Machine-learning estimates, not calculations

Crystal  Theory  Remark  Work of separation W_sep [J/m²]
ZnO (10-10)/NiTiO₃ (10-11)  surrogate r²SCAN+rVV10  -  1.67
NdTe (100)/HfB₂ (10-11)  surrogate r²SCAN+rVV10  -  1.89
LaCu₂ (0001)/SrMg₂Sb₂ (10-11)  surrogate r²SCAN+rVV10  this method failed a lab check: work of separation  1.26
Tb (0001)/Sr₃V₂O₈ (0001)  surrogate r²SCAN+rVV10  this method failed a lab check: work of separation  1.2
Li (111)/Y₂C (0001)  surrogate r²SCAN+rVV10  -  1.19
P63mc ZnS(0001)A [4H polytype] on P63/m Sr3GaN3(0001)  surrogate r²SCAN+rVV10  -  0.84
Rb₂PtCl₆ (100)/Sr₄As₂O (001)  surrogate r²SCAN+rVV10  -  0.32
Ca (110)/LaInO₃ (100)  surrogate r²SCAN+rVV10  this method failed a lab check: work of separation  2.23
TaS₂ (0001)/YH₂ (111)  surrogate r²SCAN+rVV10  -  2.07
K₂S (111)/KHgF₃ (100)  surrogate r²SCAN+rVV10  -  1.5
Ru (10-11)/Y₅Si₃ (10-10)  surrogate r²SCAN+rVV10  -  4.62
P21212 Pd7Se4(110) on P63/mmc Ti2GaC(0001)  surrogate r²SCAN+rVV10  -  4.34